ML-r2SCAN+U gives Ni14ZnVO16 (Pbam) an elastic constant C33 of 351 GPa.
ML-r²SCAN gives Tl4MnRu3O14 (thallium manganese ruthenium oxide) (R-3m) an elastic constant C33 of 300 GPa.
ML-r²SCAN predicts that Hf4TiZn5 (P4/mmm) has an elastic constant C33 of 160 GPa.
ML-r²SCAN predicts that Y2Zn2Si (yttrium zinc silicide) (Cmcm) has an elastic constant C33 of 142 GPa.
ML-r²SCAN gives Mn4FeNi3Ge4 (manganese iron nickel germanide) (Pm) an elastic constant C33 of 208 GPa.
ML-r²SCAN predicts that the Li-Y-Pd-Au compound LiYPdAu (Amm2) has an elastic constant C33 of 118 GPa.
ML-r²SCAN gives Zr4InSi (zirconium indium silicide) (C2/m) an elastic constant C33 of 183 GPa.
ML-r²SCAN gives the Ta-Ru-Ca compound TaRuCa2 (P4/mmm) an elastic constant C33 of 62 GPa.